ML-r²SCAN with HSE06's shift predicts that amorphous TeSiHfOx (Te:Si:Hf = 51:43:6) (remark: a learned potential made the glass; this method failed a lab check) has a predicted Tauc gap of 3.82 eV.
ML-r²SCAN with HSE06's shift gives amorphous Hf0.58Zr0.34Al0.08Ox (remark: a learned potential made the glass; this method failed a lab check) a predicted Tauc gap of 5.29 eV.
ML-r²SCAN with HSE06's shift predicts that amorphous Si49Y24Ga21Ti6 oxide (remark: a learned potential made the glass; this method failed a lab check) has a predicted Tauc gap of 4.74 eV.
ML-r²SCAN with HSE06's shift gives amorphous Sb12S57Se31 (remark: a learned potential made the glass; this method failed a lab check) a predicted Tauc gap of 1.66 eV.
ML-r²SCAN with HSE06's shift gives amorphous W0.8Y0.2Ox (remark: a learned potential made the glass; this method failed a lab check) a predicted Tauc gap of 4.21 eV.
ML-r²SCAN with HSE06's shift gives amorphous Ge0.5Se0.32Hf0.18 (remark: a learned potential made the glass; this method failed a lab check) a predicted Tauc gap of 1.13 eV.
ML-r²SCAN with HSE06's shift gives amorphous boron silicon oxynitride (B0.67Si0.33O0.398N0.845) (remark: a learned potential made the glass; this method failed a lab check) a predicted Tauc gap of 4.50 eV.
ML-r²SCAN with HSE06's shift predicts that amorphous P70Mo17Nb13 oxide (remark: a learned potential made the glass; this method failed a lab check) has a predicted Tauc gap of 3.95 eV.
ML-r²SCAN with HSE06's shift gives amorphous Ta0.97Zr0.03Ox (remark: a learned potential made the glass; this method failed a lab check) a predicted Tauc gap of 4.66 eV.
ML-r²SCAN with HSE06's shift predicts that amorphous Sb0.64Te0.21Si0.15 (remark: a learned potential made the glass; this method failed a lab check) has a predicted Tauc gap of 0.27 eV.
ML-r²SCAN with HSE06's shift predicts that amorphous As0.39Sb0.33Se0.28 (remark: a learned potential made the glass; this method failed a lab check) has a predicted Tauc gap of 0.65 eV.
ML-r²SCAN with HSE06's shift gives amorphous Te0.53As0.24La0.23 (remark: a learned potential made the glass; this method failed a lab check) a predicted Tauc gap of 1.19 eV.
ML-r²SCAN with HSE06's shift gives amorphous Hf60Ni30Ba10 oxynitride with 29% N (remark: a learned potential made the glass; this method failed a lab check) a predicted Tauc gap of 3.41 eV.
ML-r²SCAN with HSE06's shift gives amorphous B0.5Mg0.28Si0.16P0.06Ox (remark: a learned potential made the glass; this method failed a lab check) a predicted Tauc gap of 7.03 eV.
ML-r²SCAN with HSE06's shift gives amorphous Ge0.43Pb0.29Si0.18In0.1Ox (remark: a learned potential made the glass; this method failed a lab check) a predicted Tauc gap of 4.06 eV.
ML-r²SCAN with HSE06's shift gives amorphous silicon boron oxynitride (Si0.64B0.36O1.687N0.089) (remark: a learned potential made the glass; this method failed a lab check) a predicted Tauc gap of 7.07 eV.